Compound	Symmetry	System	Method	Remark	Result
ZnTiSb2O8	C2/c	(010) slab	an ML model of the study of adsorption in HSE06+D4 (starting from r²SCAN+rVV10's structures)	-	ΔE_Cl* (HSE06+D4) 0.63 eV
Rh(111)/1L WSe2 junction	-	-	ML-r²SCAN+rVV10	-	unrelaxed separation energy per unit area 1.26 J m-2
Re in the Al matrix (T = 800 K)	-	-	ML-r²SCAN	-	grain boundary segregation free energy -0.29 eV
La3Re on amorphous ZrO2	-	-	ML-r²SCAN	a learned potential made the glass; this method failed a lab check	EWF 3.56 eV